{"compound": "monoclinic dicesium zinc tetraiodide", "space_group": "P21", "method": "ML-r2SCAN and r2SCAN+rVV10", "electronic contribution to the polarizability [Å³ per formula unit]": 32}
{"compound": "hexagonal Sc2BP3O12", "space_group": "P63/m", "method": "ML-HSE", "electronic contribution to the polarizability [Å³ per formula unit]": 19}